Estimates, from a fitted model

This thesis concerns KBiSeO, which has an ML-estimated forbidden gap of 1.39 eV. This thesis concerns LiGa0.2In0.8Te2, which has an ML-estimated forbidden gap of 1.82 eV. This thesis concerns CsH$_3$(SO$_3$)$_2$, which has an ML-estimated forbidden gap of 6.64 eV.